Machine-learning estimates, not calculations

compound, theory, remark, work of separation [J/m²]
orthorhombic Hf₃AlN(010)/tetragonal TaRu(110), ML-predicted r2SCAN+rVV10, -, 4.92
D03-ordered Fe₃Al(100)/PbFCl-type LaSF(001), ML-predicted r2SCAN+rVV10, this method failed a lab check: work of separation, 2.01
γ-KNO₃(112̄0)/triclinic In₄Sn₃O₁₂(001), ML-predicted r2SCAN+rVV10, -, 0.76
cubic TbHg(111)/CsCl-type HoMg(100), ML-predicted r2SCAN+rVV10, -, 2.22
hexagonal CuS(0001)/cubic TaC(100), ML-predicted r2SCAN+rVV10, -, 1.71
P4/mmm BaNb7O9(001) on Fm-3m Al(100), ML-predicted r2SCAN+rVV10, -, 1.15
monoclinic Zn₃Mo₂O₉(101)/cubic MgTe₂(100), ML-predicted r2SCAN+rVV10, -, 0.56
body-centered cubic Na(110)/cubic CoSi(100), ML-predicted r2SCAN+rVV10, -, 1.43
orthorhombic Ta₃S₂(010)/cubic GaP(110), ML-predicted r2SCAN+rVV10, this method failed a lab check: work of separation, 0.27
Pnma Ni2Ge(100) on Pnma Ni2Si(001), ML-predicted r2SCAN+rVV10, -, 3.63
C49 ZrSi₂(021)/tetragonal Cr₅B₃(101), ML-predicted r2SCAN+rVV10, -, 4.22
cubic PrH₂(111)/orthorhombic MoGe₂(101), ML-predicted r2SCAN+rVV10, -, 2.22
tetragonal Cu₂ZnGeS₄(110)/tetragonal CuAlS₂(110), ML-predicted r2SCAN+rVV10, -, 0.91
P213 RhSi(100) on F-43m ScPdSb(110), ML-predicted r2SCAN+rVV10, this method failed a lab check: work of separation, 2.23
La(111) on B-ended Mo2B(001) (CuAl2 structure), ML-predicted r2SCAN+rVV10, "this method has passed no lab check, and failed one on pairs that react", 3.07
Pt₃Sn(111)/Ta₂C(0001) stack, ML-predicted r2SCAN+rVV10, "this method has passed no lab check, and failed one on pairs that react", 4.91